Machine-learning estimates, not calculations

Q: What does estimated HSE give for the complex formed by a sulfur substitutional on carbon and a ruthenium substitutional on carbon (S_C–Ru_C) in 3C-silicon carbide?
A: The pair binding energy (Ru_C⁰ + S_C²⁺ + e⁻ -> (Ru_C–S_C)⁺, energy cost of separating the pair) is 0.3 eV.

Task: estimate the estimated HSE result for the complex formed by a hafnium vacancy and a bromine substitutional on oxygen (V_Hf–Br_O) in monoclinic hafnium oxide (space group P21/c, no. 14).
Answer: pair binding energy (Fermi energy at the conduction band edge, energy cost of separating the pair) 2.39 eV